Surrogate-model predictions for possibly hypothetical materials (not simulated directly)

We ran ML-r2SCAN on Ba3Sr12Ag5Au28 (P-1) and found that its energy of formation is -0.67 eV per atom.